Estimated by a model fitted to DFT

Formula  Theory  Remark  Result
β-Co (100)/LaSb (100) junction  estimated r2SCAN+rVV10  -  interface separation energy 2.18 J/m2
Mg (0001)/Cu2CdSiTe4 (103) junction  estimated r2SCAN+rVV10  this method failed a lab check: work of separation  interface separation energy 0.87 J/m2
C-terminated W2C (110)/Pt (001) interface  estimated r2SCAN+rVV10  this method has passed no lab check, and failed one on pairs that react  work of interfacial separation per unit area 3.95 J/m2
TiN (100)/PrHg (100) junction  estimated r2SCAN+rVV10  -  interface separation energy 1.69 J/m2
Rh (111)/W2C (010) junction  estimated r2SCAN+rVV10  -  interface separation energy 5.51 J/m2
P63/mmc Ti2AlC(0001) on Pmn21 Cu3PSe4(110)  estimated r2SCAN+rVV10  this method failed a lab check: work of separation  interface separation energy 3.39 J/m2
Pd3B (001)/MgNb2O6 (100) junction  estimated r2SCAN+rVV10  this method failed a lab check: work of separation  interface separation energy 1.21 J/m2
P6/mmm LaGa2(10-11) on Im-3m Mo(110)  estimated r2SCAN+rVV10  -  interface separation energy 3.12 J/m2
SrSb2O6 (11-20)/CaAl4O7 (100) junction  estimated r2SCAN+rVV10  -  interface separation energy 1.98 J/m2
MgB9N (0001)/orthorhombic perovskite BaTiO3 (010) junction  estimated r2SCAN+rVV10  -  interface separation energy 1.29 J/m2
NbTe2 (10-1)/Sb2Te (0001) junction  estimated r2SCAN+rVV10  -  interface separation energy 0.24 J/m2
Ti (0001)/Mn2Au (001) junction  estimated r2SCAN+rVV10  -  interface separation energy 3.89 J/m2
Ga (111)/Ti2GaN (0001) junction  estimated r2SCAN+rVV10  -  interface separation energy 3.95 J/m2
ScAl3 (110)/RhF3 (10-14) junction  estimated r2SCAN+rVV10  this method failed a lab check: work of separation  interface separation energy 4.64 J/m2
Ti3O (10-11)/WN (0001) junction  estimated r2SCAN+rVV10  -  interface separation energy 5.72 J/m2
Fm-3m HoTe(100) on I41/a SrZnF4(001)  estimated r2SCAN+rVV10  this method failed a lab check: work of separation  interface separation energy 1.05 J/m2
P6222 TaGe2(10-11) on P-3m1 Cs2PtC2(11-20)  estimated r2SCAN+rVV10  this method failed a lab check: work of separation  interface separation energy 0.86 J/m2
CaAg (111)/V6Si5 (010) junction  estimated r2SCAN+rVV10  -  interface separation energy 2.11 J/m2
YGa2 (10-11)/MoSi2 (101) junction  estimated r2SCAN+rVV10  -  interface separation energy 2.39 J/m2
PtCoO2 (01-12)/SiTe2 (0001) junction  estimated r2SCAN+rVV10  -  interface separation energy 0.87 J/m2
Fm-3m KBr(100) on R3m RbIO3(11-20)  estimated r2SCAN+rVV10  -  interface separation energy 0.29 J/m2
P63/mmc Os(0001) on Pmn21 Te2SO7(110)  estimated r2SCAN+rVV10  this method failed a lab check: work of separation  interface separation energy 1.38 J/m2
Ti6O (0001)/AuZn (110) junction  estimated r2SCAN+rVV10  -  interface separation energy 3.78 J/m2
Rh (100)/rhombohedral GeTe (11-20) junction  estimated r2SCAN+rVV10  this method failed a lab check: work of separation  interface separation energy 3.09 J/m2